Learned estimates of DFT results (not simulated directly)

Calculations on LiInGeO4 (Pnma, No. 62) with ML-HSE yield an energy of formation of -1.82 eV per atom.
Calculations on Zr2Al7GaIr2 (I4/mmm, No. 139) with ML-r²SCAN yield a bulk modulus of 138 GPa.
With ML-r²SCAN, we obtain for Ca7MgO4 (P-1) a resistivity at 300 K of 26.3 μΩ cm.
Calculations on Ga_Te in potassium tellurite (P-3, No. 147) with ML-r2SCAN with HSE06 band edges (remark: further charges may be stable) yield a transition level above valence band (+1/0) of 1.92 eV.